Surrogate-model predictions

Compound; Functional; Remark; Work of separation [J m-2]
FeB-type titanium monoboride (101) covered by trigonal discandium carbide (0001); ML-r²SCAN+rVV10; -; 3.38
monoclinic zinc diarsenide (100) covered by C15 PrPt2(100); ML-r²SCAN+rVV10; this method failed a lab check: work of separation; 2.04
magnesium gallate (001) (spinel structure)–CuZn(110) interface; ML-r²SCAN+rVV10; this method failed a lab check: a work of adhesion's change between two substrates; 0.65
hexagonal chromium disilicide (10-10) covered by orthorhombic AuSn4(010); ML-r²SCAN+rVV10; this method failed a lab check: work of separation; 2.16
orthorhombic LaRh(001) covered by cubic LaMg(100); ML-r²SCAN+rVV10; -; 1.91
aluminum fluoride (11−20) (rhombohedral trifluoride structure)–Cu3Au(111) interface; ML-r²SCAN+rVV10; this method failed a lab check: a work of adhesion's change between two substrates; 0.3
hexagonal magnesium(0001) covered by hexagonal niobium disilicide (0001); ML-r²SCAN+rVV10; -; 2.06
orthorhombic La2TiO5(001) covered by cubic zinc selenide (110); ML-r²SCAN+rVV10; -; 1.16
tetragonal molybdenum monoboride (001) covered by tetragonal Mo5Ge3(100); ML-r²SCAN+rVV10; -; 2.71
Pb(001) on Mo2N(101) (anti-anatase structure); ML-r²SCAN+rVV10; this method has passed no lab check, and failed one on pairs that react; 1.67
cubic barium zirconate (100) covered by tetragonal TaRu(101); ML-r²SCAN+rVV10; this method failed a lab check: work of separation; 2.55
Fm-3m Rb2Se(110) on Fd-3m La2Zr2O7(110); ML-r²SCAN+rVV10; -; 0.57
orthorhombic Na2PtO2(001) covered by hexagonal magnesium diboride (10-11); ML-r²SCAN+rVV10; this method failed a lab check: work of separation; 1.32
cubic niobium monoxide (100) covered by B1 neodymium monosulfide (100); ML-r²SCAN+rVV10; -; 2.4
cubic barium fluoride (111) covered by face-centered cubic platinum(111); ML-r²SCAN+rVV10; this method failed a lab check: work of separation; 0.65
P-421m BaTe3(100) on I4/mmm Ba4As2O(101); ML-r²SCAN+rVV10; -; 0.92
P4/nmm BiOI(001) on I4/mmm Ca2ZnN2(001); ML-r²SCAN+rVV10; -; 0.41
cubic zinc selenide (110) covered by cubic SrTl(110); ML-r²SCAN+rVV10; this method failed a lab check: work of separation; 1.07
tetragonal tantalum arsenide (001) covered by orthorhombic platinum silicide (011); ML-r²SCAN+rVV10; -; 3.76
cubic germanium(100) covered by tetragonal dihafnium silicide (211); ML-r²SCAN+rVV10; this method failed a lab check: work of separation; 2.44
tetragonal barium peroxide (110) covered by trigonal Ti3O(10-11); ML-r²SCAN+rVV10; this method failed a lab check: work of separation; 5.96
yttrium disilicate (110) (thortveitite structure)–ruthenium aluminide (110) interface; ML-r²SCAN+rVV10; this method failed a lab check: a work of adhesion's change between two substrates; 1.15
olivine-type beryllium aluminate (100) covered by orthorhombic ruthenium diboride (001); ML-r²SCAN+rVV10; this method failed a lab check: work of separation; 3.11
cubic indium arsenide (110) covered by orthorhombic BaPd(010); ML-r²SCAN+rVV10; this method failed a lab check: work of separation; 1.09